Properties predicted by machine learning for materials that may not exist (not first-principles results):

ML-r2SCAN run on Co6GeN4Nb3(10-10) (P3) finished: F adsorption energy (r2SCAN) = -1.92 eV
ML-r2SCAN run on Cu4Sn3 (Immm) finished: modulus of rigidity = 36.0 GPa
ML-r2SCAN run on Tl2PS (P-3m1), (0001) surface finished: IP = 4.27 eV
ML-r2SCAN+U run on BKNp6O18 (C2/c) finished: modulus of rigidity = 42.8 GPa
ML-r2SCAN+rVV10 run on BL HfNI (SG #59) (remark: this method failed a lab check) finished: energy per unit area required to separate the layers = 0.277 J m-2
ML-r2SCAN run on Fe4O8Si (C2/m), one iron and one silicon atom with their lattice sites swapped, charge: 0 finished: formation energy of a pair of neighbouring anti-site defects = 0.33 eV
ML-r2SCAN run on AgN7O15Sc42 (P3) finished: bulk elastic modulus = 121 GPa
ML-r2SCAN run on amorphous Si80Al10Mg10 oxide (remark: a learned potential made the glass) finished: predicted band gap E_g including band-tail states = 4.77 eV